formula & space group & functional & ε′(633 nm) \\
\hline
Ti$_{2}$CrGa$_{7}$NiSn & P2/m, #10 & ML-DFT-r2SCAN & 3.9 \\
Sr$_{5}$Mg$_{2}$In$_{4}$ intermetallic & P$\bar{4}$3m, #215 & ML-DFT-r2SCAN & -6.7 \\
LaRh$_{2}$Al$_{3}$ intermetallic & Cmcm, #63 & ML-DFT-r2SCAN & -4.8 \\
HoHg$_{3}$ intermetallic & P6$_{3}$/mmc, #194 & ML-DFT-r2SCAN & -14.0 \\
LaY$_{7}$Ge$_{8}$Ir$_{4}$ & I4$_{1}$/amd, #141 & ML-DFT-r2SCAN & 5.2 \\
La$_{5}$Cu$_{4}$P$_{4}$O$_{4}$Br$_{2}$ & I4/mmm, #139 & ML-DFT-r2SCAN & 10.3 \\
La$_{8}$Al$_{3}$Cu$_{3}$Pd$_{6}$ intermetallic & Pca2$_{1}$, #29 & ML-DFT-r2SCAN & -4.7 \\
fcc thorium & - & ML-DFT-r2SCAN & -24.9 \\
CaLaRhPd & Amm2 & ML-DFT-r2SCAN & -0.1 \\
Y$_{2}$Sc$_{4}$InNi$_{2}$ intermetallic & Immm, #71 & ML-DFT-r2SCAN & -0.8 \\
V$_{4}$FeMn$_{5}$ intermetallic & P4/mmm, #123 & ML-DFT-r2SCAN & 5.5 \\
Sc5NbCo6 & Immm & ML-DFT-r2SCAN & 11.2 \\
Y2Pt5Si & Imm2 & ML-DFT-r2SCAN & -1.7 \\
MgBiPtO6 & P312 & ML-DFT-r2SCAN & 5.1 \\
Hf$_{2}$Rh$_{5}$Au intermetallic & Pbam, #55 & ML-DFT-r2SCAN & 3.8 \\
Sr15Mg5Cu6Pd4Pt2 & R-3m & ML-DFT-r2SCAN & -7.6 \\
TmIn3 & Pm-3m & ML-DFT-r2SCAN & -18.1 \\
Y$_{3}$Ni$_{2}$Sn$_{4}$ intermetallic & C2/m, #12 & ML-DFT-r2SCAN & 3.8 \\
NiTcPd2 & P21 & ML-DFT-r2SCAN & -12.4 \\
TiRh$_{8}$Sn$_{2}$ intermetallic & Immm, #71 & ML-DFT-r2SCAN & -8.6 \\
S$_{6}$IrSi & P4/mmm, #123 & ML-DFT-r2SCAN & 5.0 \\
magnesium aluminum nitride Mg$_{3}$AlN & Pm$\bar{3}$m, #221 & ML-DFT-r2SCAN & -8.9 \\
Sc$_{6}$GeP$_{5}$ & C2/m, #12 & ML-r2SCAN+rVV10 & 5.5 \\
La$_{2}$MgSc$_{9}$ intermetallic & P4/mmm, #123 & ML-DFT-r2SCAN & -6.6 \\
YNiAl$_{2}$ intermetallic & Cmcm, #63 & ML-DFT-r2SCAN & -2.1 \\
Ti$_{18}$Co$_{3}$Sn$_{9}$Pd intermetallic & Pmmm, #47 & ML-DFT-r2SCAN & 1.6 \\
Co$_{3}$Sb$_{4}$P$_{15}$ & R3c, #161 & ML-DFT-r2SCAN & 18.2 \\
ScCu3Sn2 & Immm & ML-DFT-r2SCAN & -3.2 \\
Y$_{8}$GeAs$_{3}$Se$_{4}$ & R$\bar{3}$m, #166 & ML-r2SCAN+rVV10 & 5.8 \\
terbium trialuminide & Pm$\bar{3}$m, #221 & ML-DFT-r2SCAN & 10.5 \\
Al$_{3}$Pd$_{5}$ intermetallic & Cmmm, #65 & ML-DFT-r2SCAN & -6.6 \\
Ti$_{3}$W$_{2}$BrO$_{6}$ & P$\bar{4}$2m, #111 & ML-DFT-r2SCAN & 4.8 \\